Q: What does ML-r2SCAN with HSE06 band edges give for Li_Mg in tetragonal MgF₂ (magnesium fluoride) (P4₂/mnm, no. 136) (in the growth that favours it most) (remark: further charges may be stable)?
A: The formation energy ΔEf with the Fermi level at the center of the bandgap is -1.01 eV.

Q: What does ML-HSE06 give for monoclinic CaZn(AsO₄)F (C2/c, no. 15)?
A: The estimated electronic band gap is 5.37 eV.

Q: What does ML-r2SCAN give for a (111̄)-oriented surface of monoclinic GaVO₄ (gallium vanadate) (P2₁/c, no. 14)?
A: The ionization energy is 8.24 eV.

Q: What does ML-r2SCAN+rVV10 give for glassy Si₀.₈₂Al₀.₁₈O₁.₂₁N₀.₄₇ (remark: a learned potential made the glass)?
A: The E is 123 GPa.

Task: estimate the ML-r2SCAN+rVV10 result for tetragonal SrHgS₂ (I4/mcm, no. 140).
Answer: modulus of rigidity (G) 24.1 GPa

Q: What does ML-r2SCAN+rVV10 with HSE06 band edges give for F on S's site in SrPt2S4 (P21/m) (remark: further charges may be stable)?
A: The (+/0) level relative to the valence band maximum is 0.55 eV.

Task: estimate the ML-r2SCAN result for orthorhombic Cs₁₂Zr₃Ta₂Te₁₇ (C222₁, no. 20).
Answer: estimated electronic band gap 1.38 eV

Task: estimate the ML-r2SCAN result for neutral V_Sc in cubic ZrPtSc (F4̄3m, no. 216) (Sc-rich).
Answer: defect formation energy 2.14 eV

Task: estimate the ML model of a dielectric-dependent hybrid+SOC result for the interface of β-AlGa₀.₇₅In₀.₂₅O₃ with β-AlGaO₃ on β-Al₀.₂₅Ga₁.₇₅O₃(010) (remark: this method failed a lab check).
Answer: conduction band step from β-AlIn₀.₂₅Ga₀.₇₅O₃ to β-AlGaO₃ 0.49 eV

Task: estimate the ML-r2SCAN result for a (21̄1̄1)-oriented surface of trigonal Ba₂C₇O₁₆ (P3̄1m, no. 162).
Answer: ionization energy 6.81 eV

Q: What does ML-r2SCAN give for a (0001)-oriented surface of rhombohedral ScGaS₂ (R3̄m, no. 166) (from the bulk band edges)?
A: The ionization energy is 4.29 eV.

Task: estimate the ML-r2SCAN result for amorphous Ta44Hf36B20 oxide (remark: a learned potential made the glass).
Answer: static dielectric constant 15.0

Task: estimate the ML-r2SCAN result for neutral V_N in cubic Ti₃NbN (Pm3̄m, no. 221) (N-rich).
Answer: defect formation energy 4.58 eV

Q: What does ML-r2SCAN give for monoclinic ScB₄Mo₄N₉ (C2/m, no. 12)?
A: The bulk modulus K is 265 GPa.

Task: estimate the ML-r2SCAN+rVV10 result for a (011)-oriented surface of orthorhombic NaLiZnGeS₄ (P2₁2₁2, no. 18).
Answer: surface energy 0.50 J/m^2

Q: What does ML-r2SCAN give for a (131)-oriented surface of orthorhombic Mn₃Sc₅ (Cmmm, no. 65)?
A: The E_vac − EF is 3.45 eV.

Q: What does ML-r2SCAN+rVV10 give for orthorhombic Ti₃B₄(001)/cubic BaSnO₃(100) (remark: this method failed a lab check)?
A: The separation work is 3.49 J/m^2.

Task: estimate the ML-r2SCAN result for a (001)-oriented surface of orthorhombic Mn₅GaSi₂ (Pbam, no. 55).
Answer: surface energy 1.62 J/m^2

Q: What does ML-r2SCAN+rVV10 give for monoclinic K₂YAcTe₄ (P2/m, no. 10)?
A: The mh* is 0.72 m_e.

Task: estimate the ML-r2SCAN+U on a learned potential's paths result for migration of the O vacancy in monoclinic ScVO₃ (P2₁/c, no. 14) (ion charge: -2, path: the easiest).
Answer: diffusion energy barrier 0.63 eV

Task: estimate the ML-PBEsol result for Na3Nb4N8Se (I-42d).
Answer: bulk modulus K 107 GPa

Task: estimate the ML-r2SCAN result for Sb2CdSiSe2S2 (C2).
Answer: εs 16.1

Task: estimate the ML-r2SCAN result for tetragonal Ni₈Si (I4̄m2, no. 119).
Answer: bulk modulus K 224 GPa

Task: estimate the ML-r2SCAN+rVV10 with HSE06 band edges result for the tetragonal Bi₂O₂Te(112)/rock-salt LiH(100) interface.
Answer: valence band step from LiH to Bi₂O₂Te 1.05 eV